These calculated values have been blurred a little, so none is exact.

Entry for the fluorine interstitial at the interface between Al0.5Ga0.5As and the GaAs(001) substrate (1.56 × 10¹⁴ atoms per square centimeter): approximate HSE bulk-to-interface segregation energy ΔE_seg (Al0.5Ga0.5As bulk reference) = about -0.1 eV.
For the aluminum impurity occupying silicon site 3 in plane 3, surrounded by 4 Si, at an amorphous Ti0.50Si0.50 contact on silicon (wide sample 3), the approximate HSE06+SOC segregation energy ΔE_seg vs. bulk is about -1.30 eV.
The approximate r2SCAN+rVV10 with HSE06 band edges valence band offset ΔE_v (positive if lower in MoSSe) for MoSSe on WS2 (remark: this method failed a lab check: barrier for holes) is -0.33 eV.
Our approximate r²SCAN estimate of the charge-state transition level (3+/+) referenced to the VBM for a substitutional Al impurity at the Ga site adjacent to a substitutional N impurity at the O site in monoclinic Ga2O3 (remark: Al_Ga–N_O(+3) has rearranged away from the named sites) is -0.4 eV.
Note on a substitutional In impurity at the Cd site adjacent to a substitutional Na impurity at the Cd site in zinc-blende CdTe (F-43m): binding energy of the complex (neutral pair from neutral constituents, energy released on pairing) with approximate HSE is 1.92 eV.
Estimated charge-state transition level (2-/3-) referenced to the VBM for a Zn vacancy adjacent to a Zn vacancy in cubic ZnS (remark: v_Zn–v_Zn can rearrange into a lower defect) (approximate r²SCAN): 1.42 eV.
Approximate r2SCAN+rVV10 with HSE06 band edges puts the conduction band offset ΔE_c (positive if lower in GeSe) for a Sr2GeSe4(100)/GeSe(001) junction at 0.16 eV.
